Neural-network predictions for real and hypothetical materials (not first-principles results)

compound	space group	functional	hyperbolic bandwidth [eV]
La₂Y₄Be₆V₄Rh₅	C2	ML-r2SCAN meta-GGA	0.000
La₄HfTiGaPd	P-3m1	ML-r2SCAN meta-GGA	0.000
Mg₂Cr₇Ga₈Mo₇	Cm	ML-r2SCAN meta-GGA	0.000
Sm2AgAu3	Fddd	ML-r2SCAN meta-GGA	0.000
Mg₆AgPt₄Au	P-3m1	ML-r2SCAN meta-GGA	0.000
Y₅Ir₃	P4/ncc	ML-r2SCAN meta-GGA	0.000
Mg₅Ti₃N₈	R-3m	ML-r2SCAN meta-GGA	0.009
Cu₆SnBi₂Te₃	C2/m	ML-r2SCAN+rVV10	0.000
AlTa3S6	P63/mcm	ML-r2SCAN meta-GGA	0.000
CuNiPtSe₄	Amm2	ML-r2SCAN meta-GGA	0.000
ZrRh5Si	P4/mmm	ML-r2SCAN meta-GGA	0.000
Y9Mg12Ga2P4	C2/m	ML-r2SCAN meta-GGA	0.000
La₂Bi₂TeSe	P4mm	ML-r2SCAN+rVV10	1.201
LuPd₂Al₄	I4/mmm	ML-r2SCAN meta-GGA	0.000
V2AgIr2	Immm	ML-r2SCAN meta-GGA	0.000
YPtZn₂Al	Imm2	ML-r2SCAN meta-GGA	0.000
Sr₇Mg₃Sc₃Zn₁₈In	P3	ML-r2SCAN meta-GGA	0.000
Co₄VC₃	R-3m	ML-r2SCAN meta-GGA	0.000
Sc₂HfSnN	P4/mmm	ML-r2SCAN meta-GGA	0.000
SrSePd10	Pmmm	ML-r2SCAN meta-GGA	0.000
TaSi	Cmcm	ML-r2SCAN meta-GGA	0.000
Pt₃Bi₂S₂	C2/m	ML-r2SCAN meta-GGA	0.000
YMnIrGe₂	I-4m2	ML-r2SCAN meta-GGA	0.000
Mg₃Ru₄Ga	Pmmm	ML-r2SCAN meta-GGA	0.000